Output of a DFT surrogate for real and hypothetical materials:

We ran ML-DFT-r2SCAN on Sc8C3As2 [C2/m] and found that its formation energy from the elements is -0.87 eV/atom. When the (001) surface of TlTiNbO5 [Pnma] is calculated with ML-DFT-r2SCAN, the ionization energy is 6.15 eV. We ran ML-DFT-r2SCAN on 73.2Al2O3–16.1MgO–5.4Y2O3–5.4SrO glass (mol%) (remark: a learned potential made the glass) and found that its formation energy is -3.15 eV/atom. We ran ML-DFT-r2SCAN on Y2Ga2In3 [Cmcm] and found that its plasma frequency is 3.42 eV. When KRbTiP2 [P2_1/m] is calculated with ML-r2SCAN+rVV10 (remark: without LO-TO splitting), the top zone-centre optical mode is 435 cm^-1. When Sr2Ti2SnO8 [P1] is calculated with ML-DD-r2SCANH with spin-orbit coupling, the predicted energy band gap is 5.28 eV. When a film of La(001) on LiTaO3(10−10) is calculated with ML-r2SCAN+rVV10 with HSE06 band edges, the Schottky barrier height for electrons is 0.53 eV. When TiN(001) on SnO2-ended BaSnO3(001) (cubic perovskite structure) is calculated with ML-r2SCAN+rVV10 (remark: this method failed a lab check), the interface separation energy is 2.03 J/m². We ran ML-r2SCAN+U on Ag3Ru2Sb(SO4)6 [P2_1/c] and found that its shear modulus G is 20.2 GPa. We ran ML-DFT-r2SCAN on a neutral vacant silver site (Va_Ag) in CaAg5P2 [Immm] (Ag-rich) and found that its formation energy E_f is 0.41 eV. We ran ML-r2SCAN with HSE06 band edges on a thulium substitutional on terbium (Tm_Tb) in Tb3CuSiSe7 [P6_3] (in the growth that favours it most) (remark: further charges may be stable) and found that its defect formation enthalpy with the Fermi energy at midgap is 0.07 eV. We ran ML-DFT-r2SCAN on Gd2Ni2Zn [Immm] and found that its formation energy from the elements is -0.39 eV/atom. When the (11-2) surface of ordered Ga0.25Al1.75Te3 [Pm] is calculated with ML-r2SCAN+rVV10, the surface energy σ is 0.44 J/m². We ran ML-DFT-r2SCAN on a neutral vacant hafnium site (Va_Hf) in HfFeC [P-62m] (Hf-rich) and found that its formation energy E_f is 4.56 eV. When a nitrogen substitutional on oxygen (N_O) in In2SnO5 [Cmcm] is calculated with ML-r2SCAN with HSE06 band edges (remark: further charges may be stable), the acceptor ionization energy (0/-) is 1.58 eV. When Cd4Ti5N4 [P-3m1] is calculated with ML-DFT-r2SCAN, the shear modulus G is 74 GPa. We ran ML-DFT-r2SCAN on the crystalline RuTa–a-Al2O3 interface (remark: a learned potential made the glass; this method failed a lab check) and found that its effective work function (EWF) is 4.24 eV. When Ag5Au4 [I4/mmm] is calculated with ML-DFT-r2SCAN, the predicted energy band gap is 0.00 eV. We ran ML-r2SCAN+U and HSE06 on Sr2SnVO6 [P2_1/c] and found that its static relative permittivity is 27.7. When the (01-12) surface of Cu3Te8 [R-3] is calculated with ML-RPBE, the RPBE adsorption energy of H is 0.28 eV. We ran ML-DFT-r2SCAN on Pd4Au3Zn [P2_1/m] and found that its shear modulus G is 40.9 GPa. When a film of Y(0001) on PbO(001) is calculated with ML-r2SCAN+rVV10 (remark: this method failed a lab check), the interface separation energy is 0.92 J/m². When Pt3Ru2Ta [P-3m1] is calculated with ML-DFT-r2SCAN, the plasma frequency is 4.28 eV. We ran ML-r2SCAN+U on Ta3NiAs3P2S6O15 [P2_1] and found that its predicted energy band gap is 1.70 eV.